Neural-network predictions

We ran ML-r²SCAN+rVV10 on monoclinic Be₄Hf₂NaK₃PoTe₉ (Cc, no. 9) and found that its elastic shear modulus is 15.2 GPa.